Estimated by a model fitted to DFT

{"compound": "La(111) on Mo2C(111) (ζ-Fe2N structure)", "method": "ML-estimated r2SCAN+rVV10", "remark": "this method has passed no lab check, and failed one on pairs that react", "ideal work of separation [J m⁻²]": 3.05}
{"compound": "hexagonal dysprosium(10-10) on top of cubic YZn(100)", "method": "ML-estimated r2SCAN+rVV10", "ideal work of separation [J m⁻²]": 2.47}
{"compound": "Pmmn RuB2(100) on R-3m B6O(0001)", "method": "ML-estimated r2SCAN+rVV10", "remark": "this method failed a lab check: work of separation", "ideal work of separation [J m⁻²]": 4.09}
{"compound": "tetragonal Y2BiO2(001) on top of cubic cadmium fluoride (110)", "method": "ML-estimated r2SCAN+rVV10", "remark": "this method failed a lab check: work of separation", "ideal work of separation [J m⁻²]": 2.58}